Estimates from a network trained on simulations:

orthorhombic La3Ga2CrO9 (space group P2_12_12_1) was studied in ML-r2SCAN meta-GGA, where its incompressibility equals 171 GPa.
rhombohedral Ta6Ti6Sb2CCl (space group R-3) was studied in ML-r2SCAN meta-GGA, where its incompressibility equals 159 GPa.
Sb2AuInSe4 (space group P-42m) was studied in ML-r2SCAN+rVV10, where its incompressibility equals 43.9 GPa.
orthorhombic Li2GaYbZr2O8 (space group Cmc2_1) was studied in ML-r2SCAN meta-GGA, where its incompressibility equals 135 GPa.
orthorhombic Ag4Sb3Se (space group Cmmm) was studied in ML-r2SCAN meta-GGA, where its incompressibility equals 73 GPa.
Within ML-r2SCAN meta-GGA, orthorhombic Mn2C (space group Pnnm) is found to have an incompressibility of 141 GPa.
trigonal Y3MnNi3Ge5 (space group P-3m1) was studied in ML-r2SCAN meta-GGA, where its incompressibility equals 107 GPa.
Within ML-r2SCAN+rVV10, Zn2In4Se5O3 (space group Pmn21) is found to have an incompressibility of 51.5 GPa.
Within ML-r2SCAN meta-GGA, K6TiCr2Si2PbSe12 (space group C2/m) is found to have an incompressibility of 28.6 GPa.
Within ML-r2SCAN+rVV10, trigonal Fe3Ni2Pd5Se6S4 (space group P31m) is found to have an incompressibility of 71 GPa.
trigonal Sc4Ta2Hg3CO11 (space group P-3m1) was studied in ML-r2SCAN meta-GGA, where its incompressibility equals 126 GPa.
W5Rh7 (space group Cmmm) was studied in ML-r2SCAN+rVV10, where its incompressibility equals 320 GPa.
orthorhombic CuBrF (space group I2_12_12_1) was studied in ML-r2SCAN+U, where its incompressibility equals 23.5 GPa.
Within ML-r2SCAN meta-GGA, SrLaZn4 (space group Pmmm) is found to have an incompressibility of 47.3 GPa.
Within ML-r2SCAN meta-GGA, orthorhombic magnesium silicon nitride (MgSiN2) (space group Ibam) is found to have an incompressibility of 172 GPa.
monoclinic Ce3Ni3Sb4 (space group Pm) was studied in ML-r2SCAN+rVV10, where its incompressibility equals 85 GPa.